Surrogate-model predictions

Crystal  System  Method  Result
baddeleyite-type HfO2  Co–Li complex (Co_i–Li_i)  ML-HSE  binding energy E_b (energy released on pairing) for n-type limit, E_F = E_c 0.25 eV
4H-SiC  Ge–Ti complex (Ge_C–Ti_Si)  surrogate HSE  binding energy E_b (energy released on pairing) for Ge_C⁰ + Ti_Si⁻ → (Ge_C–Ti_Si)⁻ 0.26 eV